{"compound": "Ba6AsSe2Cl3", "space_group": "C2/m, No. 12", "method": "ML-hybrid DFT (HSE06)", "estimated E_gap [eV]": 0.0}
{"compound": "amorphous S64B25La11 oxynitride with 48% N", "method": "ML-DFT (r2SCAN)", "remark": "a learned potential made the glass", "static dielectric constant": 9}